Machine-learning estimates, not calculations

tetragonal rutile tin dioxide, nearest-neighbor Al<sub>Sn</sub>–Cd<sub>Sn</sub> pair by ML-predicted HSE06 → complex binding energy for (Al<sub>Sn</sub>-Cd<sub>Sn</sub>)[-3] formed from Al<sub>Sn</sub>[-1] + Cd<sub>Sn</sub>[-2] (energy cost of separating the pair) -0.67 eV
4H-silicon carbide, nearest-neighbor N<sub>Si</sub>–Cu<sub>i</sub> pair by surrogate HSE06 → complex binding energy for (N<sub>Si</sub>-Cu<sub>i</sub>)[-1] formed from N<sub>Si</sub>[-1] + Cu<sub>i</sub>[0] (energy cost of separating the pair) 2.11 eV
zinc blende gallium arsenide (F-43m), nearest-neighbor Zn<sub>Ga</sub>–Cl<sub>i</sub> pair by estimated HSE06 → complex binding energy for (Zn<sub>Ga</sub>-Cl<sub>i</sub>)[-2] formed from Zn<sub>Ga</sub>[-1] + Cl<sub>i</sub>[-1] (energy cost of separating the pair) -0.12 eV
zinc blende indium phosphide (F-43m), nearest-neighbor As<sub>In</sub>–C<sub>i</sub> pair by surrogate HSE06 → complex binding energy for (As<sub>In</sub>-C<sub>i</sub>)[+1] formed from As<sub>In</sub>[+1] + C<sub>i</sub>[0] (energy cost of separating the pair) 1.26 eV
monoclinic hafnium oxide (P2<sub>1</sub>/c), nearest-neighbor Na<sub>Hf</sub>–Si<sub>Hf</sub> pair by ML-estimated HSE06 → complex binding energy for (Na<sub>Hf</sub>-Si<sub>Hf</sub>)[-1] formed from Na<sub>Hf</sub>[-1] + Si<sub>Hf</sub>[0] (energy cost of separating the pair) 1.46 eV
alpha-quartz SiO2 (P3221), N on O's site next to Sr on Si's site by ML-predicted HSE06 → complex binding energy for (N<sub>O</sub>-Sr<sub>Si</sub>)[-3] formed from N<sub>O</sub>[-1] + Sr<sub>Si</sub>[-2] (energy cost of separating the pair) -1.85 eV
B3 aluminum arsenide, nearest-neighbor O<sub>As</sub>–P<sub>Al</sub> pair by ML-HSE06 → complex binding energy for (O<sub>As</sub>-P<sub>Al</sub>)[-1] formed from O<sub>As</sub>[-1] + P<sub>Al</sub>[0] (energy cost of separating the pair) 1.45 eV
zinc-blende GaSb (F-43m), interstitial C next to interstitial F by ML-estimated HSE06 → complex binding energy for n-type limit, E<sub>F</sub> = E<sub>c</sub> (energy cost of separating the pair) 0.39 eV
CaF2 (Fm-3m), Na on Ca's site next to interstitial Cr by ML-predicted HSE06 → complex binding energy for (Na<sub>Ca</sub>-Cr<sub>i</sub>)[-2] formed from Na<sub>Ca</sub>[-1] + Cr<sub>i</sub>[-1] (energy cost of separating the pair) -0.31 eV
C-type scandium oxide, nearest-neighbor S<sub>O</sub>–H<sub>i</sub> pair by ML-predicted HSE06 → complex binding energy for (S<sub>O</sub>-H<sub>i</sub>)[-1] formed from S<sub>O</sub>[0] + H<sub>i</sub>[-1] (energy cost of separating the pair) 0.24 eV
monoclinic ZrO2 (P21/c), Ge on Zr's site next to interstitial Cl by surrogate HSE06 → complex binding energy for (Ge<sub>Zr</sub>-Cl<sub>i</sub>)[-3] formed from Ge<sub>Zr</sub>[-2] + Cl<sub>i</sub>[-1] (energy cost of separating the pair) 0.18 eV
IGZO (P2/m), nearest-neighbor Lu<sub>Zn</sub>–Sn<sub>Ga</sub> pair, an ordered alloy by ML-HSE06 → complex binding energy for (Lu<sub>Zn</sub>-Sn<sub>Ga</sub>)[+2] formed from Lu<sub>Zn</sub>[+1] + Sn<sub>Ga</sub>[+1] (energy cost of separating the pair) -0.3 eV
wurtzite zinc oxide (P6<sub>3</sub>mc), nearest-neighbor Mo<sub>Zn</sub>–Ta<sub>Zn</sub> pair by ML-predicted HSE06 → complex binding energy for neutral pair from neutral constituents (energy cost of separating the pair) -0.17 eV
rutile germanium dioxide, nearest-neighbor As<sub>Ge</sub>–In<sub>Ge</sub> pair by ML-HSE06 → complex binding energy for neutral pair from neutral constituents (energy cost of separating the pair) 3.96 eV
wurtzite gallium nitride, nearest-neighbor Br<sub>N</sub>–Mn<sub>i</sub> pair by ML-estimated HSE06 → complex binding energy for (Br<sub>N</sub>-Mn<sub>i</sub>)[+2] formed from Br<sub>N</sub>[+2] + Mn<sub>i</sub>[0] (energy cost of separating the pair) -0.02 eV
beta-gallium oxide (C2/m), nearest-neighbor O<sub>Ga</sub>–Be<sub>i</sub> pair by estimated HSE06 → complex binding energy for neutral pair from neutral constituents (energy cost of separating the pair) 5.21 eV
bixbyite yttrium oxide, nearest-neighbor Hf<sub>Y</sub>–Na<sub>i</sub> pair by ML-HSE06 → complex binding energy for neutral pair from neutral constituents (energy cost of separating the pair) 0.51 eV
hexagonal La2O3 (P-3m1), Be on La's site next to Zr on La's site by estimated HSE06 → complex binding energy for (Be<sub>La</sub>-Zr<sub>La</sub>)[-3] formed from Be<sub>La</sub>[-2] + Zr<sub>La</sub>[-1] (energy cost of separating the pair) 0.36 eV
wurtzite aluminum nitride, nearest-neighbor As<sub>N</sub>–Ti<sub>Al</sub> pair by estimated HSE06 → complex binding energy for (As<sub>N</sub>-Ti<sub>Al</sub>)[+3] formed from As<sub>N</sub>[+2] + Ti<sub>Al</sub>[+1] (energy cost of separating the pair) -0.63 eV
cuprous oxide (Pn-3m), nearest-neighbor F<sub>O</sub>–v<sub>Cu</sub> pair by estimated HSE06 → complex binding energy for (F<sub>O</sub>-v<sub>Cu</sub>)[0] formed from F<sub>O</sub>[+1] + v<sub>Cu</sub>[-1] (energy cost of separating the pair) 1.35 eV
diamond cubic Si (Fd-3m), As on Si's site next to B on Si's site by estimated HSE06 → complex binding energy for (As<sub>Si</sub>-B<sub>Si</sub>)[0] formed from As<sub>Si</sub>[+1] + B<sub>Si</sub>[-1] (energy cost of separating the pair) 0.37 eV
zinc-blende SiGe (F-43m), C on Ge's site next to Nb on Ge's site, an ordered alloy by estimated HSE06 → complex binding energy for (C<sub>Ge</sub>-Nb<sub>Ge</sub>)[0] formed from C<sub>Ge</sub>[0] + Nb<sub>Ge</sub>[0] (energy cost of separating the pair) 0.22 eV
beta-silicon nitride, nearest-neighbor Te<sub>N</sub>–Be<sub>i</sub> pair by surrogate HSE06 → complex binding energy for E<sub>F</sub> = E<sub>v</sub> + E<sub>g</sub>/2 (energy cost of separating the pair) -0.11 eV
hafnon (hafnium silicate), nearest-neighbor Mg<sub>Si</sub>–Fe<sub>i</sub> pair by ML-HSE06 → complex binding energy for neutral pair from neutral constituents (energy cost of separating the pair) 6.48 eV